{"compound": "HfSnB3", "space_group": "P-3m1, no. 164", "system": "neutral vacancy on the Sn sublattice, Sn-rich conditions", "method": "ML-r²SCAN", "formation energy [eV]": 0.74}
{"compound": "Sr6Ca9Si4Ge6Pt5", "space_group": "Pnma, no. 62", "system": "neutral vacancy on the Pt sublattice, Pt-rich conditions", "method": "ML-r²SCAN", "formation energy [eV]": 2.55}
{"compound": "Ag24Ge7BO32", "space_group": "R3", "system": "neutral O vacancy, O-rich", "method": "ML-r²SCAN", "formation energy [eV]": 0.25}
{"compound": "Sr3ZnNb2O9 (strontium zinc niobate)", "space_group": "Imm2, no. 44", "system": "neutral vacancy on the Nb sublattice, Nb-rich conditions", "method": "ML-r²SCAN", "formation energy [eV]": 13.82}
{"compound": "MnCoRhSr", "space_group": "F-43m, no. 216", "system": "neutral vacancy on the Co sublattice, Co-rich conditions", "method": "ML-r²SCAN", "formation energy [eV]": 0.02}
{"compound": "CaSe (calcium selenide)", "space_group": "Fm-3m, no. 225", "system": "neutral vacancy on the Se sublattice, Se-rich conditions", "method": "ML-r²SCAN+rVV10", "formation energy [eV]": 5.19}
{"compound": "SiAs2Se5", "space_group": "P-1, no. 2", "system": "neutral vacancy on the Se sublattice, Se-rich conditions", "method": "ML-r²SCAN", "formation energy [eV]": 1.12}
{"compound": "Co5Ni8AgSb6Se18", "space_group": "P2/m, no. 10", "system": "neutral vacancy on the Sb sublattice, Sb-rich conditions", "method": "ML-r²SCAN", "formation energy [eV]": 1.20}
{"compound": "Ba6Bi6PRuO19", "space_group": "Cmcm, no. 63", "system": "neutral vacancy on the O sublattice, O-rich conditions", "method": "ML-HSE", "formation energy [eV]": 2.60}
{"compound": "K3TaTe2Se2", "space_group": "Pnma", "system": "neutral Se vacancy, Se-rich", "method": "ML-r²SCAN", "formation energy [eV]": 3.90}
{"compound": "CdAlSiAs3", "space_group": "P21, no. 4", "system": "neutral vacancy on the Cd sublattice, Cd-rich conditions", "method": "ML-r²SCAN", "formation energy [eV]": 2.59}
{"compound": "Mg2GeSe4", "space_group": "I-42m, no. 121", "system": "neutral vacancy on the Se sublattice, Se-rich conditions", "method": "ML-r²SCAN", "formation energy [eV]": 2.25}
{"compound": "SiNi13As", "space_group": "I4/mcm, no. 140", "system": "neutral vacancy on the Ni sublattice, Ni-rich conditions", "method": "ML-r²SCAN", "formation energy [eV]": 0.78}
{"compound": "Ca2Mn(AsO4)2", "space_group": "P21/c", "system": "neutral O vacancy, O-rich", "method": "ML-r²SCAN+U", "formation energy [eV]": 2.26}
{"compound": "Ca6PdZn2", "space_group": "Immm, no. 71", "system": "neutral vacancy on the Zn sublattice, Zn-rich conditions", "method": "ML-r²SCAN", "formation energy [eV]": 0.61}
{"compound": "Mg2CdSb2", "space_group": "Ibca, no. 73", "system": "neutral vacancy on the Sb sublattice, Sb-rich conditions", "method": "ML-r²SCAN", "formation energy [eV]": 2.38}
{"compound": "HBaO2", "space_group": "C2/m", "system": "neutral O vacancy, O-rich", "method": "ML-r²SCAN", "formation energy [eV]": 0.81}
{"compound": "FrCsNb2O6", "space_group": "P1", "system": "neutral Nb vacancy, Nb-rich", "method": "ML-r²SCAN", "formation energy [eV]": 12.73}
{"compound": "Al2GaCoGe3Os3W2", "space_group": "I-4, no. 82", "system": "neutral vacancy on the W sublattice, W-rich conditions", "method": "ML-r²SCAN", "formation energy [eV]": 2.17}
{"compound": "Ba12Sb4As7", "space_group": "R3m, no. 160", "system": "neutral vacancy on the As sublattice, As-rich conditions", "method": "ML-r²SCAN", "formation energy [eV]": 1.05}
{"compound": "YCuTe2", "space_group": "P3m1, no. 156", "system": "neutral vacancy on the Cu sublattice, Cu-rich conditions", "method": "ML-r²SCAN", "formation energy [eV]": -0.17}
{"compound": "W2Be17", "space_group": "R-3m, no. 166", "system": "neutral vacancy on the W sublattice, W-rich conditions", "method": "ML-r²SCAN", "formation energy [eV]": 2.85}
{"compound": "ScPO4", "space_group": "I41/amd", "system": "neutral P vacancy, P-rich", "method": "ML-r²SCAN", "formation energy [eV]": 13.47}
{"compound": "EuMnP", "space_group": "P63/mmc, no. 194", "system": "neutral vacancy on the Mn sublattice, Mn-rich conditions", "method": "ML-r²SCAN", "formation energy [eV]": 0.93}